Machine-learning estimates, not calculations

Calculations on the niobium-chlorine pair (Nb_W–Clᵢ) in 2H-tungsten(IV) sulfide with ML-predicted HSE06 yield a binding energy (positive if they attract) (Nb_W(-1) + Cl_i(+1) → Nb_W–Cl_i(0)) of 0.93 eV.
Calculations on the magnesium-sodium pair (Mg_Hf–Naᵢ) in baddeleyite-type hafnium(IV) oxide with ML-estimated HSE06 (remark: shallow levels aren't counted) yield a transition level above valence band (+1/-1) of 0.99 eV.
Calculations on the fluorine-nickel pair (F_As–Niᵢ) in CuAu-I ordered In₀.₅Ga₀.₅As (P4̄m2) (an ordered alloy) with ML-HSE06 yield a binding energy (positive if they attract) (between neutral defects) of 0.65 eV.
Calculations on the fluorine-silicon pair (Fᵢ–Siᵢ) in elemental silicon-I with ML-estimated HSE06 yield a binding energy (positive if they attract) (F_i(+1) + Si_i(0) → F_i–Si_i(+1)) of 1.98 eV.
Calculations on the hafnium-rhenium pair (Hf_Zn–Re_Zn) in sphalerite (zinc monosulfide) with estimated HSE06 yield a binding energy (positive if they attract) (Hf_Zn(0) + Re_Zn(0) → Hf_Zn–Re_Zn(0)) of 0.67 eV.
Calculations on the magnesium-nickel pair (Mg_Sc–Niᵢ) in cubic scandium sesquioxide with surrogate HSE06 yield a binding energy (positive if they attract) (Mg_Sc(-1) + Ni_i(0) → Mg_Sc–Ni_i(-1)) of 0.37 eV.
With surrogate HSE06, we obtain for the hafnium-nitrogen pair (Hf_Ti–N_O) in anatase titanium(IV) oxide a binding energy (positive if they attract) (Fermi level at the conduction band's bottom) of -0.22 eV.
With surrogate HSE06, we obtain for interstitial nickel (Niᵢ) diffusion in zirconium(IV) oxide (P4₂/nmc) (tetragonal, charge state +1) a migration barrier of 1.74 eV.